cubic Ga3As(221) in Pm-3m by ML-GGA-PBEsol → work function Φ 4.31 eV
ZrRh2Al5 in I4/mmm, (100) surface by ML-r²SCAN → work function Φ 4.44 eV